{"compound": "trigonal VSi₂B₂O₈", "space_group": "P3̄, trigonal", "method": "ML-r2SCAN+U", "estimated band gap E_g [eV]": 3.59}